Neural-network predictions (not calculations)

1. Ba2RuH6 in Fm-3m, (111) surface: ML-r²SCAN+rVV10 surface energy per unit area 0.6 J/m2
2. ZrNiIn in P-62c, (10-13) facet: ML-r²SCAN surface energy per unit area 1.7 J/m2
3. Y3Fe4GaO12 in I-42d, (100) facet: ML-r²SCAN+U surface energy per unit area 1.4 J/m2
4. ScMn2Ni2WCN3 in P3m1, (0001) surface: ML-r²SCAN surface energy per unit area 1.7 J/m2